Machine-learning estimates, not calculations

When AuSn(10-10) (P63/mmc) covered by TiGe2(001) (Fddd) is calculated with ML-r2SCAN+rVV10, the interfacial work of separation is 1.4 J/m².
When Cs2PtCl6(100) (Fm-3m) covered by OsAl2(001) (I4/mmm) is calculated with ML-r2SCAN+rVV10, the interfacial work of separation is 0.29 J/m².
We ran ML-r2SCAN+rVV10 on the CoAl(110)–Ta-terminated Ta2N(0001) interface (remark: this method has passed no lab check, and failed one on pairs that react) and found that its interfacial work of separation is 5.04 J/m².
We ran ML-r2SCAN+rVV10 on PtO2(100) (Pnnm) covered by YTaO4(001) (P2/c) and found that its interfacial work of separation is 2 J/m².
We ran ML-r2SCAN+rVV10 on TiB2(0001) (P6/mmm) covered by AlTi4N3(0001) (P63/mmc) and found that its interfacial work of separation is 8.31 J/m².
We ran ML-r2SCAN+rVV10 on Fd-3m LaRh2(110) on Fm-3m Au(110) and found that its interfacial work of separation is 3.08 J/m².
When Pnma NiGe(101) on R3m KNO3(11-20) is calculated with ML-r2SCAN+rVV10 (remark: this method failed a lab check: work of separation), the interfacial work of separation is 0.68 J/m².
We ran ML-r2SCAN+rVV10 on CuInSe2(101) (I-42d) covered by TlErS2(0001) (R-3m) and found that its interfacial work of separation is 0.23 J/m².
We ran ML-r2SCAN+rVV10 on Mg3Sb2(0001) (P-3m1) covered by Nb4AlC3(0001) (P63/mmc) (remark: this method failed a lab check: work of separation) and found that its interfacial work of separation is 2.22 J/m².
We ran ML-r2SCAN+rVV10 on the K(110)–PdSi(111) interface (remark: this method has passed no lab check, and failed one on pairs that react) and found that its interfacial work of separation is 1.26 J/m².
We ran ML-r2SCAN+rVV10 on YAg(111) (Pm-3m) covered by Nb5N6(0001) (P63/mcm) and found that its interfacial work of separation is 3.3 J/m².
We ran ML-r2SCAN+rVV10 on SrMg2As2(0001) (P-3m1) covered by AuSn(10-10) (P63/mmc) (remark: this method failed a lab check: work of separation) and found that its interfacial work of separation is 0.87 J/m².
We ran ML-r2SCAN+rVV10 on Pnma PtGe(001) on P63mc MoN(10-10) and found that its interfacial work of separation is 2.26 J/m².
When VNi3(001) (I4/mmm) covered by Pd2Ge(10-10) (P-62m) is calculated with ML-r2SCAN+rVV10, the interfacial work of separation is 4.17 J/m².
We ran ML-r2SCAN+rVV10 on Pbca ZnSb(100) on I4/mmm K2MgH4(001) and found that its interfacial work of separation is 0.31 J/m².
We ran ML-r2SCAN+rVV10 on RuAl(100) (Pm-3m) covered by Ag3Sn(100) (Pmmn) and found that its interfacial work of separation is 3.45 J/m².